# Machine-learning estimates for possibly hypothetical materials (not first-principles results)

Al4Au4Y3 (Cmc21) by ML-r²SCAN -> imaginary part of the relative permittivity at 633 nm 18.3
Ni2Cr2Ca4As (P21/m) by ML-r²SCAN -> imaginary part of the relative permittivity at 633 nm 14.2
Nb2CaCN2 (R-3m) by ML-r²SCAN -> imaginary part of the relative permittivity at 633 nm 5.3
SnPd5 (Immm) by ML-r²SCAN -> imaginary part of the relative permittivity at 633 nm 18.5
Rh2NiY (P4/mmm) by ML-r²SCAN -> imaginary part of the relative permittivity at 633 nm 19.7
Mg3Al3Zn2B (P-62m) by ML-r²SCAN -> imaginary part of the relative permittivity at 633 nm 38.9
Eu4YSn5 (P4/mmm) by ML-r²SCAN -> imaginary part of the relative permittivity at 633 nm 15.6
ZnRh5Zr2B2 (P4/mbm) by ML-r²SCAN -> imaginary part of the relative permittivity at 633 nm 21.4
In2GaSiSn7 (P31m) by ML-r²SCAN -> imaginary part of the relative permittivity at 633 nm 28.8
PbGa4In6Al4 (R3m) by ML-r²SCAN -> imaginary part of the relative permittivity at 633 nm 23.5
AuPdCuSr8 (Fm-3m) by ML-r²SCAN -> imaginary part of the relative permittivity at 633 nm 7.5
Ga2PtMg3Y3 (P-62m) by ML-r²SCAN -> imaginary part of the relative permittivity at 633 nm 20.7
Mg3Mn3Au8 (R-3) by ML-r²SCAN -> imaginary part of the relative permittivity at 633 nm 15.7
Ag6GeF12 (R-3) by ML-r²SCAN -> imaginary part of the relative permittivity at 633 nm 0.3
SrRhSn (P4/nmm) by ML-r²SCAN -> imaginary part of the relative permittivity at 633 nm 14.3
NbTa2Ge2 (P4/mbm) by ML-r²SCAN -> imaginary part of the relative permittivity at 633 nm 19.9